Rough figures, taken from calculations and perturbed at random

Si-I, Au on Si's site next to S on Si's site; approximate HSE06; binding energy at E_F = the valence band's top 1.23 eV
monoclinic HfO2 [P21/c], nearest-neighbor pair of a vacancy on the O site and S in place of one O atom; approximate HSE06 (remark: a level of S_O–v_O may be missing); energy lowering upon pairing, S_O(+2) + v_O(+2) → S_O–v_O(+4) 0.28 eV
rutile GeO2, As at a site normally held by Ge and N on the O sublattice on neighbouring sites; approximate HSE06 (remark: As_Ge–N_O(+6) may not be converged; the host may rearrange around As_Ge–N_O(+6); N_O(+5) can rearrange into a lower defect; N_O(+5) may not be converged; the host may rearrange around N_O(+5)); defect-pair binding energy for As_Ge(+1) + N_O(+5) → As_Ge–N_O(+6) -0.69 eV
hafnon (HfSiO4), P_Si-Si_Hf pair; approximate HSE06 (remark: the host may rearrange around Si_Hf(+2)); Fermi-level-dependent binding energy at the valence band's top -0.46 eV
CuAu-type InGaAs2, substitutional Si on the Ga site adjacent to C on the As sublattice, an ordered alloy; approximate HSE06 (remark: C_As–Si_Ga(0) can rearrange into a lower defect); fixed-charge binding energy for C_As(-1) + Si_Ga(+1) → C_As–Si_Ga(0) 0.54 eV
C [Fd-3m], Ge on the C site next to a H atom at an interstitial site; approximate HSE06; complex binding energy with E_F at the conduction band's bottom -0.27 eV
monoclinic ZrO2 [P21/c], 1NN complex of Ca on the Zr sublattice with the C_O substitutional defect; approximate HSE06 (remark: C_O(+6) may not be converged; the host may rearrange around Ca_Zr(0)); binding energy evaluated at the host's own trapped hole's level 1.03 eV
α-Al2O3, C_Al substitution next to Ca on the Al site; approximate HSE06 (remark: the host may rearrange around C_Al–Ca_Al(+2)); stabilization energy of the pair in C_Al(+1) + Ca_Al(+1) → C_Al–Ca_Al(+2) 0.95 eV
2H-AlN, Ca_Al-Hf_Al complex; approximate HSE06; stabilization energy of the pair in Ca_Al(-1) + Hf_Al(0) → Ca_Al–Hf_Al(-1) 0.16 eV
bixbyite In2O3 [Ia-3], W on the In sublattice paired with C substituting for O at nearest-neighbour distance; approximate HSE06 (remark: a level of C_O–W_In may be missing); binding energy for C_O(+2) + W_In(+3) + 4 e⁻ → C_O–W_In(+1) 2.93 eV
zinc-blende GaAs, As-on-Ga substitution and Zn occupying one Ga site on neighbouring sites; approximate HSE06; reaction energy gain for As_Ga(0) + Zn_Ga(-1) → As_Ga–Zn_Ga(-1) -0.01 eV
α-quartz SiO2, nearest-neighbor pair of a H_i interstitial and a N atom occupying an O site; approximate HSE06 (remark: N_O–H_i(-2) is lower with its parts further apart); complex binding energy for total charge -2 -0.81 eV
4H-SiC, nearest-neighbour configuration of one B atom in place of a host C atom and substitutional P on the Si site; approximate HSE06; energy released by the reaction B_C(-1) + P_Si(+1) → B_C–P_Si(0) 1.63 eV
zinc-blende GaP, Zn_Ga-V_Ga pair; approximate HSE06 (remark: Zn_Ga–v_Ga can rearrange into a lower defect; v_Ga can rearrange into a lower defect); binding energy for Zn_Ga(-1) + v_Ga(-2) → Zn_Ga–v_Ga(-3) -0.12 eV
zircon-type ZrSiO4, one Al atom in place of a host Si atom as a nearest neighbour of one N atom in place of a host O atom; approximate HSE06; complex binding energy with E_F at the host's own trapped electron's level -0.97 eV
2H-MoS2 [P63/mmc], P at a site normally held by S adjacent to substitutional Ta on the Mo site; approximate HSE06; neutral-state association energy -0.27 eV
β-Ga2O3, Hf on Ga's site next to In on Ga's site; approximate HSE06; neutral-state association energy 0.15 eV
diamond-cubic Ge, As on Ge's site next to a vacancy of Ge; approximate HSE06; binding energy (positive if they attract) (As_Ge(+1) + v_Ge(-4) → As_Ge–v_Ge(-3)) 1.74 eV
crystalline InGaZnO4, with Ga and Zn ordered in rows, O vacancy beside substitutional N on the O sublattice; approximate HSE06; binding energy of the pair in charge state +2 0.19 eV
rutile TiO2, Nb_Ti substitutional defect in the first coordination shell of the Al-on-Ti substitution; approximate HSE06 (remark: sensitive to the host's soft mode); binding energy of the pair in charge state 0 -0.16 eV
zinc-blende SiGe [F-43m], B on Ge's site next to a vacancy of Ge, an ordered alloy; approximate HSE06 (remark: B_Ge–v_Ge(0) can rearrange into a lower defect; v_Ge(0) can rearrange into a lower defect); binding energy of the neutral pair 0.71 eV
HfZrO4 [Pc], Al_Hf substitutional defect immediately neighbouring Ti at a site normally held by Hf, an ordered alloy; approximate HSE06 (remark: Al_Hf–Ti_Hf can rearrange into a lower defect); energy lowering upon pairing, Al_Hf(-1) + Ti_Hf(-1) → Al_Hf–Ti_Hf(-2) -0.15 eV
rhombohedral LaAlO3, one Ca atom in place of a host La atom and F substituting for O side by side; approximate HSE06; binding energy with pair and constituents neutral 4.72 eV
romarchite (SnO), In on the Sn sublattice as a nearest neighbour of the K_Sn substitutional defect; approximate HSE06; neutral binding energy 0.07 eV